All values below are estimates from a machine-learned model of what the named method would give, not calculations or measurements. Some random noise has been added.

Based on estimated HSE06, the trapping energy (energy released when the neutral cluster binds one more neutral interstitial) for H at an interstitial site added to a dopant-vacancy complex of composition SbV in Si is estimated at 2.8 eV.
Result for one N atom in place of a host Si atom and the B_Si substitutional defect in adjacent positions in the SiGe lattice, estimated HSE06 level, binding energy (cost of moving the two defects far apart, all species neutral): about 1.0 eV.
Using estimated HSE06, we find that the association energy (energy released on pairing, with all species neutral) for the nearest-neighbour configuration of substitutional Cu and H at an interstitial site in Ge is 1.25 eV.
We consider the complex formed when one F atom in an interstitial position joins the vacancy-centred C3V cluster in silicon, for which the estimated HSE06 interstitial trapping energy (energy before capture minus energy after, neutral charge states throughout) is about 3.28 eV.
The trapping energy (energy released when the neutral cluster binds one more neutral interstitial) obtained with estimated HSE06 for the complex formed when the Mn_i defect joins a vacant site bordered by three Mg in substitutional positions in Si (Fd-3m) is about 2.60 eV.
Modelling W at a site normally held by Ge next to Te occupying one Ge site in germanium with estimated HSE06, one finds that the pair stabilization energy (energy saved by combining two neutral defects into a neutral complex) is 1.52 eV.
The short answer is that the estimated HSE06 attachment energy (one extra neutral interstitial joining a neutral cluster, positive if bound) for one Pd atom in an interstitial position bound to a vacancy with two Bi on neighbouring lattice sites in germanium is 1.7 eV.
Using estimated HSE06, we find that the pair binding energy (neutral charge states, negative if unbound) for SiGe, ordered as zinc blende (the real alloy is random) with the Ni_i defect sitting right next to one Hf atom in place of a host Si atom is about 0.91 eV.
Applied to a single Hf atom replacing Ge and Ni at an interstitial site on neighbouring sites in SiGe, ordered as zinc blende (the real alloy is random), estimated HSE06 gives the pair binding energy (energy of the isolated neutral defects minus that of the neutral pair) as 0.42 eV.
For Se occupying one Si site and the P_Ge substitutional defect side by side in SiGe, ordered as zinc blende (the real alloy is random), the defect binding energy (pair and separate parts all uncharged, positive means bound) expected from estimated HSE06 is 0.9 eV.
With exchange and correlation described by estimated HSE06, the neutral complex binding energy for a single Mo interstitial adjacent to the Cu interstitial in silicon is about 0.4 eV.
Estimated HSE06 predicts the binding energy (cost of moving the two defects far apart, all species neutral) for interstitial Na directly beside Al substituting for Ge in Ge (Fd-3m) to be 1.2 eV.
The estimated HSE06 number for the defect-defect binding energy of substitutional Fe on the Ge site as a nearest neighbour of one F atom in place of a host Si atom in SiGe, ordered as zinc blende (the real alloy is random) (remark: all defects neutral) is about 2.0 eV.
System: Nb at an interstitial site bound to the Be4V complex in Ge (Fd-3m); functional: estimated HSE06; neutral-interstitial binding energy: 2.4 eV.
What does estimated HSE06 give for the trapping energy (energy released when the neutral cluster binds one more neutral interstitial) of the Co_i defect held at a vacant site bordered by three Te in substitutional positions in germanium? 1.9 eV.
Modelling Mn on the Ge sublattice adjacent to one Be atom in place of a host Ge atom in Ge with estimated HSE06, one finds that the pair binding energy (energy of the isolated neutral defects minus that of the neutral pair) is -0.1 eV.
